Surrogate-model predictions for known or invented materials

ML-DFT-r2SCAN run on Mg4Ir7P6 (Im-3m) finished: modulus of rigidity = 91 GPa
ML-DFT-r2SCAN run on Zr7Ti2Ga3 (P-3m1) finished: modulus of rigidity = 46.3 GPa
ML-DFT-r2SCAN run on MgSc2Ir3 (P4/mmm) finished: modulus of rigidity = 82 GPa
ML-DFT-PBEsol run on Zr16In2Pt4Au3 (P31m) finished: modulus of rigidity = 48.1 GPa
ML-r2SCAN+rVV10 run on K17Mg9CdOF35 (I4mm) finished: modulus of rigidity = 34.0 GPa
ML-DFT-r2SCAN run on HfFe6Ge4Ag2 (P6/mmm) finished: modulus of rigidity = 63 GPa
ML-DFT-r2SCAN run on Mg2Co2Si (P4/mbm) finished: modulus of rigidity = 54 GPa
ML-r2SCAN+rVV10 run on CsLi2I3 (Pnma) finished: modulus of rigidity = 6.1 GPa
ML-DFT-r2SCAN run on AlVO4 (aluminum orthovanadate) (P3m1) finished: modulus of rigidity = 50 GPa
ML-DFT-r2SCAN run on HgIn2Te3Se (P212121) finished: modulus of rigidity = 13.4 GPa
ML-r2SCAN+rVV10 run on YB3Te6 (C2) finished: modulus of rigidity = 13.1 GPa
ML-r2SCAN+rVV10 run on BaMgO2 (I4/mcm) finished: modulus of rigidity = 45.3 GPa
ML-DFT-r2SCAN run on Be3Au4 (I4/mmm) finished: modulus of rigidity = 40.9 GPa
ML-DFT-r2SCAN run on AlZnMo2W2C2 (P21/m) finished: modulus of rigidity = 125 GPa
ML-r2SCAN+rVV10 run on PmP2O6Br (P-1) finished: modulus of rigidity = 26.4 GPa
ML-DFT-r2SCAN run on Zn4FeRhCl16 (P-1) finished: modulus of rigidity = 6.5 GPa